These calculated values have been blurred a little, so none is exact

Compound  Symmetry  Case  Functional  Remark  Result
Si  -  F interstitial defect paired with a single vacancy  approximate HSE06  -  binding energy (positive if they attract) (Fermi level at mid-gap) 2.72 eV
MgO  -  As hopping between interstitial positions, singly negative  approximate r2SCAN  -  migration barrier (in all three dimensions) 1.02 eV
monoclinic HfO2  P21/c  Sc on Hf's site next to interstitial Li  approximate HSE06  -  binding energy (positive if they attract) (Sc_Hf(-1) + Li_i(+1) → Sc_Hf–Li_i(0)) 0.07 eV
monoclinic HfZrO4  Pc, no. 7  vacant O site paired with an Y dopant on a Hf site, ordered alloy  approximate HSE06  -  binding energy (positive if they attract) (Fermi level at mid-gap) 0.74 eV
Ta  Im-3m  Pd migration by the vacancy mechanism, bcc, on Ta's site, paired with a vacancy of Ta  approximate r2SCAN  -  migration barrier (in all three dimensions) 1.48 eV
GaN  -  vacant Ga site paired with a B dopant on a Ga site  approximate HSE06  B_Ga–v_Ga can rearrange into a lower defect  binding energy (positive if they attract) (B_Ga(0) + v_Ga(+1) → B_Ga–v_Ga(+1)) 0.18 eV
C  Fd-3m  vanadium migration by the interstitial mechanism, diamond-cubic, charge 0, unpaired electrons: 1  approximate r2SCAN  -  migration barrier (in all three dimensions) 2.18 eV
ZnO  -  Si dopant on a Zn site paired with a F dopant on an O site  approximate HSE06  -  binding energy (positive if they attract) (Fermi level at mid-gap) -1.01 eV
alpha-Al2O3  R-3c  F on O's site next to a vacancy of O  approximate HSE06  -  transition level above valence band (0/-1) 6.9 eV
rhombohedral LiTaO3  R3c, no. 161  migration of the S_O–Va_O pair, doubly positive  approximate r2SCAN  The lowest form's or the saddle's largest moves, in the smaller cell and then in HSE06, add up to over 0.8 Å, so HSE06's value is less sure  migration barrier (within the (0 0 1) plane) 1.32 eV
A-type La2O3  -  O interstitial paired with a F dopant on an O site  approximate HSE06  the host may rearrange around F_O–O_i(+1)  binding energy (positive if they attract) (F_O(+1) + O_i(0) → F_O–O_i(+1)) -0.22 eV
baddeleyite (ZrO2)  -  F interstitial defect paired with a La dopant on a Zr site  approximate HSE06  the host may rearrange around La_Zr–F_i(0); the host may rearrange around F_i(0); F_i can rearrange into a lower defect  binding energy (positive if they attract) (between neutral defects) 2.97 eV
rutile SnO2  -  N dopant on an O site paired with a Ga dopant on a Sn site  approximate HSE06  -  binding energy (positive if they attract) (between neutral defects) 0.65 eV
beta-Si3N4  P63/m, no. 176  O interstitial defect paired with a Mg dopant on a Si site  approximate HSE06  Mg_Si–O_i(+1) can rearrange into a lower defect; Mg_Si–O_i can rearrange into a lower defect  binding energy (positive if they attract) (Mg_Si(0) + O_i(+1) → Mg_Si–O_i(+1)) 1.83 eV
tetragonal HfSiO4  I41/amd, no. 141  H interstitial defect paired with a vacant Hf site  approximate HSE06  the host may rearrange around v_Hf–H_i(+2); the host may rearrange around v_Hf–H_i(+1)  transition level above valence band (+2/+1) 0.25 eV
GaAs  -  vacant As site paired with a Se dopant on an As site  approximate HSE06  the host may rearrange around Se_As–v_As(0); Se_As–v_As can rearrange into a lower defect; v_As can rearrange into a lower defect  binding energy (positive if they attract) (Fermi level at mid-gap) 0.29 eV
monoclinic InGaZnO4  P2/m, no. 10  H interstitial defect paired with a W dopant on an In site, ordered alloy  approximate HSE06  -  binding energy (positive if they attract) (between neutral defects) -0.28 eV
beta-Ga2O3  C2/m  Li on Ga's site next to interstitial H  approximate HSE06  -  transition level above valence band (0/-1) 0.54 eV
quartz (SiO2)  P3221, no. 154  vacant O site paired with a vacant O site  approximate HSE06  v_O–v_O(+4) may not be converged  binding energy (positive if they attract) (v_O(+2) + v_O(+2) → v_O–v_O(+4)) 0.75 eV
hexagonal BN  P63/mmc, no. 194  vanadium hopping between interstitial positions, doubly positive, unpaired electrons: 3  approximate r2SCAN  -  migration barrier (within the (0 0 1) plane) 1.69 eV
GaP  F-43m  He migration by the interstitial mechanism, zinc-blende, charge 0  approximate r2SCAN  -  migration barrier (in all three dimensions) 0.92 eV
rutile TiO2  P42/mnm, no. 136  Mg dopant on a Ti site paired with a F dopant on an O site  approximate HSE06  sensitive to the host's soft mode; the host may rearrange around F_O–Mg_Ti(+1)  transition level above valence band (+1/-1) 0.59 eV
bixbyite In2O3  Ia-3, no. 206  Si dopant on an In site paired with a Mg dopant on an In site  approximate HSE06  the host may rearrange around Mg_In–Si_In(+2)  transition level above valence band (+2/+1) 0.62 eV
AlN  -  Be hopping between interstitial positions, doubly positive  approximate HSE06  The lowest form's or the saddle's largest moves, in the smaller cell and then in HSE06, add up to over 0.8 Å, so HSE06's value is less sure  migration barrier (within the (0 0 1) plane) 0.8 eV